Values estimated by a neural network (not first-principles results)

ML-RPBE run on In8Cu13Si6Au2 (R-3c), (11-20)-oriented surface finished: adsorption energy of H by RPBE = -0.12 eV
ML-RPBE run on LiNbRuPtRh8 (P4/mmm), (001)-oriented surface finished: adsorption energy of CO by RPBE = -1.72 eV
ML-RPBE run on Ba7CuFe8As16O44 (P1), (111)-oriented surface finished: adsorption energy of H by RPBE = -0.67 eV
ML-r2SCAN run on Ba2CaPt7B2 (R-3m), (10-14)-oriented surface finished: adsorption energy of O by r2SCAN = -1.05 eV